Source of all values: a machine-learned model estimating the named method's output, not calculations or measurements. Some random noise has been added.

Modelling a complex of an interstitial Hf atom and one O atom in an interstitial position at nearest-neighbour separation in zinc-blende GaP with ML-HSE06, one finds that the complex binding energy (sum of the two neutral formation energies minus that of the neutral pair) is about 1.63 eV.
Turning to the complex formed when the Hf interstitial joins a cluster of one Al substituted next to a vacancy in Si, the ML-HSE06 capture energy (drop in energy on adding one neutral interstitial to the neutral cluster) amounts to 2.9 eV.
Within ML-r2SCAN, the relaxed work of separation (cost per unit area of detaching the film, with the impurity on the more favourable face) for Os(0001)/B-ended NbB2(0001) (aluminium diboride structure) with a sheet density of 1.0e15 P atoms per cm² between film and substrate (remark: not checked against measurements) comes to about 0.9 J/m2.
The ML-r2SCAN prediction for the film-substrate work of separation (including relaxation, with the impurity remaining on the surface where it is more stable) of the Bi(0001)/W-ended W2B(001) (CuAl2 structure) stack with 8.9e14 atoms/cm² of O between the layers (remark: not checked against measurements) is about 0.5 J/m2.
Modelling K(110) bonded to Ti-ended Ti2AlN(0001) (211 MAX structure) with Cr at an areal density of 2.6 nm^-2 in between (remark: this method has passed no lab check, and failed one on pairs that react) with ML-r2SCAN+rVV10, one finds that the relaxed separation work is 0.96 J/m².
The ML-HSE06 functional places the binding energy (drop in energy from two distant neutral defects to one neutral pair) for one Cd atom in place of a host Ge atom directly beside substitutional As on the Ge site in SiGe, ordered as zinc blende (the real alloy is random) at 1.2 eV.
As for the Cl_i defect at the junction of Au and Si(110) (remark: an idealized interface), the dopant segregation energy with ML-r2SCAN comes out at -2.67 eV.
ML-HSE06 binding energy (cost of moving the two defects far apart, all species neutral) for the Ge vacancy and Na substituting for Si in adjacent positions in the SiGe, ordered as zinc blende (the real alloy is random) lattice: 2.19 eV.
What does ML-HSE06 give for the interstitial trapping energy (energy before capture minus energy after, neutral charge states throughout) of the complex formed when an extra Mn atom between lattice sites joins the dopant-decorated vacancy InV in Ge (Fd-3m)? 2.32 eV.
Our ML-HSE06 estimate of the pair dissociation energy (energy needed to split the neutral pair into isolated neutral defects) for one Ge atom in place of a host Ga atom paired with Y on the Ga sublattice at nearest-neighbour distance in GaAs is 0.49 eV.
In the ML-r2SCAN description of the Co_i defect at the buried interface of Yb-covered Si(110) (remark: an idealized interface), the best-site segregation energy (interface minus semiconductor interior) is about -1.8 eV.
Within the ML-r2SCAN approximation, the segregation energy (minimum dopant energy over interface sites minus its energy within the semiconductor) for the Zr5Si3/Si(111) heterointerface hosting a single Ge atom replacing Si (remark: an idealized interface) takes the value 0.0 eV.
For the Pt(111)-on-Pt-ended PtCoO2(0001) (delafossite structure) interface carrying F at 8.3 atoms per nm² (remark: not checked against measurements), ML-r2SCAN gives the relaxed work of adhesion as 1.26 J/m².
When the Ag(001)/ZrN(001) (rock salt structure) interface after the addition of 1.1e15 atoms/cm² of Cl (remark: not checked against measurements) is treated with ML-r2SCAN, the relaxed separation energy per unit area is 0.66 J/m².
We report the ML-HSE06 binding energy (separated minus paired, all defects neutral) for a substitutional vanadium atom and an interstitial W atom on neighbouring sites in silicon as 2.1 eV.
The ML-r2SCAN functional places the interface segregation energy (lowest-energy interface site minus semiconductor bulk site) for one Mn atom in an interstitial position where HfRu meets Si(001) (remark: an idealized interface) at about -2.2 eV.
